Machine-learning estimates, not calculations

## SrTiO3 in I4/mcm, Ni migration by the interstitial mechanism, tetragonal, charge +1
ML-estimated HSE06 results
long-range migration barrier: 1.13 eV

## 4H-SiC, interstitial O beside a Ge atom occupying a C site
ML-predicted HSE06 results
binding energy for E_F pinned at the valence band's top: 0.91 eV

## germanium, interstitial Ge immediately neighbouring one Sb atom in place of a host Ge atom
ML-estimated HSE06 results
remark: shallow levels aren't counted
transition level above valence band (+1/0): 0.69 eV

## Sc2O3 in Ia-3, Fe in interstitial configuration carrying total charge +2, bixbyite
estimated r2SCAN results
migration barrier: 1.46 eV

## wurtzite ZnO in P63mc, Cu on Zn's site next to interstitial C
ML-HSE06 results
binding energy (Fermi level at the valence band's top): 0.51 eV

## wurtzite GaN in P63mc, interstitial Li atom and an extra C atom between lattice sites side by side
ML-predicted HSE06 results
binding energy (positive if they attract) (C_i(+1) + Li_i(+1) → C_i–Li_i(+2)): -0.1 eV

## h-BN in P63/mmc, 1NN complex of a single Mo atom replacing B with substitutional Sn on the B site
ML-HSE06 results
binding energy for E_F pinned at the valence band's top: -1.79 eV

## hexagonal La2O3, nearest-neighbour configuration of the O_i defect and substitutional C on the O site
estimated HSE06 results
remark: shallow levels aren't counted
depth of the +4/+2 level below the CBM: 2.62 eV

## HfSiO4 in I41/amd, 1NN complex of Ga on the O sublattice with substitutional Ba on the Si site
surrogate HSE06 results
complex binding energy for total charge +5: 4.52 eV

## quartz-type GeO2, S on the O sublattice with Al occupying one Ge site as its nearest neighbour
estimated HSE06 results
pair binding energy at total charge -1: 0 eV

## zinc-blende GaP in F-43m, Mo substituting for Ga paired with a single Ag atom replacing Ga at nearest-neighbour distance
ML-estimated HSE06 results
binding energy with the Fermi level at the conduction band's bottom: -0.31 eV

## bulk 2H-WSe2, Sn_i, q = +2
ML-estimated r2SCAN results
long-range migration barrier: 1.63 eV

## zinc-blende GaAs in F-43m, Sb_Ga substitutional defect paired with one K atom in place of a host Ga atom at nearest-neighbour distance
surrogate HSE06 results
binding energy (positive if they attract) (Fermi level at the conduction band's bottom): 1 eV

## C in Fd-3m, Cd at a site normally held by C and one Si atom in place of a host C atom on neighbouring sites
ML-estimated HSE06 results
remark: shallow levels aren't counted
energy of the +1/0 transition above the valence band top: 0.27 eV

## zinc-blende ZnTe, N interstitial with charge -3
ML-estimated r2SCAN results
activation energy for migration: 1.32 eV

## α-BeO, germanium atom occupying a beryllium site beside substitutional fluorine on the oxygen sublattice
surrogate HSE06 results
binding energy with pair and constituents neutral: 2.54 eV

## monoclinic HfO2 in P21/c, complex of an As atom occupying a Hf site and a Ni_i interstitial
surrogate HSE06 results
pair binding energy for a Fermi level at the conduction band's bottom: 0.98 eV

## wurtzite AlN, B at a site normally held by Al with the Sb-on-Al substitution as its nearest neighbour
ML-estimated HSE06 results
fixed-charge binding energy for B_Al(0) + Sb_Al(+2) → B_Al–Sb_Al(+2): 0.33 eV

## monoclinic ZrO2 in P21/c, As on O's site next to interstitial O
ML-predicted HSE06 results
binding energy (positive if they attract) (between neutral defects): 2.42 eV

## quartz (SiO2) in P3221, P on the Si site beside Ge replacing a Si atom
ML-predicted HSE06 results
energy gain upon Ge_Si(0) + P_Si(-1) → Ge_Si–P_Si(-1): 1.11 eV

## β-Ga2O3, complex of a single C atom replacing O and the W_Ga substitutional defect at nearest-neighbour separation
ML-estimated HSE06 results
binding energy (attraction positive) for C_O(0) + W_Ga(+2) → C_O–W_Ga(+2): 0.77 eV

## HfZrO4 in Pc, In_Hf-Se_O complex, an ordered alloy
ML-predicted HSE06 results
remark: shallow levels aren't counted
CBM-referenced depth of ε(-1/-2): 0.05 eV

## α-Al2O3, B_Al-Hf_Al pair
ML-HSE06 results
remark: shallow levels aren't counted
thermodynamic charge transition level (+1/-1) from the valence band: 6.28 eV

## MoS2 in P63/mmc, interstitial P atoms, q = 0, bulk 2H
ML-estimated r2SCAN results
diffusion barrier: 0.83 eV